## NbOF (space group #10)
ML-r2SCAN meta-GGA results
predicted energy band gap: 0.00 eV

## Cu2RhAgSc4 (space group #166)
ML-r2SCAN meta-GGA results
ωp: 4.82 eV

## Mo(110) contact to single-layer Sb2Te3
ML-r2SCAN+rVV10 with HSE06 band edges results
remark: this method failed a lab check
n-type SBH: -0.27 eV

## R-3m KDyS2(10-11) on P63/mmc GaS(0001)
ML-r2SCAN+rVV10 with HSE06 band edges results
remark: 4f levels left out
valence band offset of the film with respect to the substrate: 0.64 eV

## CaAl2O4 (space group Pmn21)
ML-r2SCAN+rVV10 results
formation energy: -3.36 eV per atom

## β-Ga0.5Al1.5O3–β-Ga1.25Al0.75O3 heterointerface, strained to β-Al0.5Ga1.5O3 (−201)
an ML model of a dielectric-dependent hybrid + SOC results
remark: this method failed a lab check
valence band offset of the first layer with respect to the second layer: -0.25 eV

## W2Mo2SrBaO14 (space group #14)
ML-r2SCAN meta-GGA results
electron effective mass: 8.8 m_0

## Pd impurity in Ru at T = 700 K
ML-r2SCAN meta-GGA results
grain boundary segregation free energy: -0.38 eV

## HfTiSi (space group P-62m)
ML-r2SCAN meta-GGA results
electron-phonon resistivity at 300 K: 30.8 μΩ cm

## silicon-carbon-nitrogen-hydrogen glass (22 at.% Si, 31 at.% C, 5 at.% N and 42 at.% H, mass density 2.142 g cm⁻³)
ML-r2SCAN+rVV10 results
remark: a learned potential made the glass
formation energy E_f: -0.09 eV per atom

## pentaniobium trisilicide (Nb5Si3) (space group #140), (100) surface
ML-r2SCAN meta-GGA results
γ_surf: 2.68 J/m2

## CaAs3P2 (space group #12), (10-1) surface
ML-r2SCAN meta-GGA results
WF: 4.68 eV

## Si0.67Ga0.18Sn0.15O1.91 glass
ML-r2SCAN+rVV10 results
remark: a learned potential made the glass
E: 68 GPa

## Zn5SiSeS4 (space group #141), temperature: 300
ML-r2SCAN meta-GGA results
average lattice thermal conductivity κL at 300 K without isotope scattering (Boltzmann transport equation, r2SCAN): 5.9 W/(m·K)

## Y2WO6 (space group I41/acd), at 300 K
ML-r2SCAN meta-GGA results
monoisotopic lattice thermal conductivity: 2.69 W/(m·K)

## bismuth oxynitride glass (N/(N+O) = 0.48)
ML-r2SCAN+rVV10 results
remark: a learned potential made the glass
ρ: 7.93 g/cc

## TbK3As2S8 (space group #15), (110) surface, from the bulk band edges
ML-HSE06 hybrid DFT results
remark: 4f levels left out
ionization energy: 6.32 eV

## La2AlSe (space group Cmcm), neutral Al vacancy, Al-rich
ML-r2SCAN meta-GGA results
E_f: 1.88 eV

## UMnFe2B10 (space group Immm)
ML-r2SCAN meta-GGA results
predicted energy band gap: 0.00 eV

## InPS4 (space group #10), (201) surface
ML-r2SCAN+rVV10 results
ionization energy: 6.22 eV

## YS2 (space group Pa-3)
ML-HSE06 hybrid DFT results
predicted energy band gap: 2.55 eV

## La9P12Pd2Ru6Pt4 (space group #146)
ML-r2SCAN meta-GGA results
bulk modulus B: 130 GPa

## Sc3CHS2 (space group R3m)
ML-r2SCAN meta-GGA results
formation energy: -1.53 eV per atom

## Al2O2F3 (space group P-1)
ML-r2SCAN+U and HSE06 results
static relative permittivity: 6.07

## HfAl3O2 (space group #71), (010) surface
ML-r2SCAN meta-GGA results
WF: 3.78 eV

## largely disordered La electrode on Al2O3
ML-r2SCAN meta-GGA results
remark: a learned potential made the glass
work of adhesion Wad for rigid separation: 3.67 J/m2

## NaAg2PO4 (space group I-42m), C on O's site, in the growth that favours it most
ML-r2SCAN with HSE06 band edges results
remark: further charges may be stable
formation energy ΔEf with the Fermi level at the center of the bandgap: 6.66 eV

## Sn2Ag6Zn3GeTe12 (space group #2)
ML-r2SCAN+rVV10 results
shear modulus μ: 14.1 GPa

## KNbO3–Ag0.5K0.5TaO3 heterointerface, strained to SrZr0.5Hf0.5O3 (001)
an ML model of a dielectric-dependent hybrid + SOC results
remark: this method failed a lab check
valence band offset of the first layer with respect to the second layer: 0.10 eV

## β-In0.5Al0.5GaO3–β-Ga1.75In0.25O3 heterointerface, strained to β-Ga2O3 (−201)
an ML model of a dielectric-dependent hybrid + SOC results
remark: this method failed a lab check
valence band offset of the first layer with respect to the second layer: 0.27 eV

## B1 MgO(100)/tetragonal AgInSe2(101) interface
ML-r2SCAN+rVV10 with HSE06 band edges results
valence band offset of the film with respect to the substrate: -1.33 eV

## 1T-TaSe2 contact to single-layer ZrSe2
ML-r2SCAN+rVV10 results
work of adhesion W_adh for rigid separation: 0.27 J/m2